Machine-learning estimates, not calculations

monoclinic HfO2 (space group P21/c), Cd substituting for Hf in the first coordination shell of In on the Hf sublattice
functional: surrogate HSE06
association energy for Cd_Hf(0) + In_Hf(-1) → Cd_Hf–In_Hf(-1): 0.52 eV